ML-r²SCAN+rVV10 shifted to the HSE06 gap predicts that cubic radium telluride RaTe2 (space group Pa-3, cubic) has a static index of refraction (electronic only) of 2.49.

ML-r2SCAN gives tetragonal strontium silver fluoride SrAgF4 (space group I4/mcm, tetragonal) an electron DOS effective mass of 25.7 m_0.

ML-r2SCAN predicts that tetragonal intermetallic LuSn2 (space group I4/mmm, tetragonal) has a DOS at EF with SOC of 0.439 per eV per atom.

ML-r²SCAN+U and HSE06 gives monoclinic zinc platinum titanium oxide ZnPtTi2O6 (space group C2/c, monoclinic) a birefringence of 0.184.

ML-r²SCAN, against HSE06's band edges predicts that P replacing S (P_S) in monoclinic CdZn2GeTe2S2 (space group C2, monoclinic) has an ionization energy of the deepest defect level, measured from the nearer band edge of 0.281 eV.

ML-r2SCAN predicts that tetragonal intermetallic Ba3Ga7Al2 (space group P-4, tetragonal) has a reflectivity for light of wavelength 633 nm of 59.3 %.

ML-r²SCAN+rVV10 predicts that the Y2Ti2O7 (100)/InAs (110) interface has an interfacial dipole shift of -0.48 eV.

ML-HSE06 gives Fe3LaO6 (space group R-3) an energy by which FM order is favored over the best competing order of -167 meV per magnetic atom.